Rough figures, taken from calculations and perturbed at random

| Crystal | Symmetry | System | Theory | Remark | Result |
|---|---|---|---|---|---|
| molybdenite (MoS2) | P63/mmc | P on S's site next to Ti on Mo's site | approximate HSE06 | - | neutral-state association energy -0.01 eV |
| alpha-quartz SiO2 | P3221 | complex of a fluorine atom occupying an oxygen site and magnesium replacing a silicon atom | approximate HSE06 | the host may rearrange around F_O–Mg_Si(+1); the host may rearrange around Mg_Si(0) | defect-pair binding energy for F_O(+1) + Mg_Si(0) → F_O–Mg_Si(+1) 1.89 eV |
| In0.5Ga0.5As, with In and Ga in alternate (001) planes (the real alloy is mostly random) | - | Mo on interstitial sites with charge +2, unpaired electrons: 2 | approximate HSE06 | The search reached its limit of time before it had tried every likely hop, so a lower path is likelier than usual; If the spin changes on the way, to 4 unpaired electrons, the barrier in r2SCAN could be as low as 0.62 eV; If the spin changes on the way, to 4 unpaired electrons, the barrier in HSE06 could be as low as 0.62 eV | diffusion barrier (within the (0 0 1) plane) 0.68 eV |
| monoclinic HfO2 | - | Lu_Hf-S_O pair | approximate HSE06 | a level of Lu_Hf–S_O may be missing | binding energy of the +1 complex 0.77 eV |